Estimated by a model fitted to DFT

Task: estimate the ML-estimated HSE result for Nb on Hf's site next to a vacancy of Hf in HfO2 (Pca21).
Answer: E$_{bind}$ for $\mathrm{Nb_{Hf}}$′ + $\mathrm{V_{Hf}}$′′′′ -> ($\mathrm{Nb_{Hf}}$–$\mathrm{V_{Hf}}$)′′′′′ (energy cost of separating the pair) -0.47 eV